Au1 In1 S2 (R-3m) / ML-r2SCAN meta-GGA / ∂Eg/∂p: 18 meV/GPa
O1 Pt1 Se1 (C2/m) / ML-r²SCAN+rVV10 / ∂Eg/∂p: -102 meV/GPa
Ca4 F5 Ga1 N2 (R-3c) / ML-r2SCAN meta-GGA / ∂Eg/∂p: 50 meV/GPa
magnesium orthostannate (Mg2SnO4) (Fd-3m) / ML-r2SCAN meta-GGA / ∂Eg/∂p: 32 meV/GPa
In2 Mo1 O6 V1 (C2/c) / ML-r²SCAN+U / ∂Eg/∂p: -2 meV/GPa
Al4 At2 C3 Se1 (C2) / ML-r2SCAN meta-GGA / ∂Eg/∂p: -9 meV/GPa
Na2Li4Al3Ga3S12 (P21/c) / ML-r2SCAN meta-GGA / ∂Eg/∂p: 72 meV/GPa
Al2 O9 P2 Tl2 (P-1) / ML-r2SCAN meta-GGA / ∂Eg/∂p: -10 meV/GPa
C18H18O6Ni (C2) / ML-r²SCAN+rVV10 / ∂Eg/∂p: -109 meV/GPa
Ba1 K2 O7 V2 (Cmmm) / ML-r2SCAN meta-GGA / ∂Eg/∂p: 5 meV/GPa
Be1 Hf1 Mg2 O6 (P1) / ML-r²SCAN+U / ∂Eg/∂p: 2 meV/GPa
C4H4O6Sn (P212121) / ML-r²SCAN+rVV10 / ∂Eg/∂p: -71 meV/GPa
F6 O2 Sb1 V1 (P-1) / ML-r²SCAN+rVV10 / ∂Eg/∂p: -46 meV/GPa
MgNi3(P2O7)2 (P21/c) / ML-r²SCAN+U / ∂Eg/∂p: 12 meV/GPa
C4H8MnI2O6 (C2/c) / ML-r²SCAN+U+rVV10 / ∂Eg/∂p: -102 meV/GPa
Ga3S4 (Cmcm) / ML-r²SCAN+rVV10 / ∂Eg/∂p: -55 meV/GPa
Cs1 Nb1 O5 Te1 (P21) / ML-r2SCAN meta-GGA / ∂Eg/∂p: -18 meV/GPa
gold(III) selenide (Au2Se3) (Fdd2) / ML-r²SCAN+rVV10 / ∂Eg/∂p: -39 meV/GPa
Mn5 O10 Si2 (Fd-3m) / ML-r²SCAN+U / ∂Eg/∂p: -2 meV/GPa
La2 O6 Ru1 Sr1 (P21/c) / ML-r2SCAN meta-GGA / ∂Eg/∂p: -6 meV/GPa
In2 S6 Se2 Si1 Y2 (P-1) / ML-r²SCAN+rVV10 / ∂Eg/∂p: -48 meV/GPa
Ce4 Hf1 S10 Ti1 (R-3) / ML-r2SCAN meta-GGA / ∂Eg/∂p: -23 meV/GPa
C6H16Cl6N4O4Re (P-1) / ML-r²SCAN+rVV10 / ∂Eg/∂p: -31 meV/GPa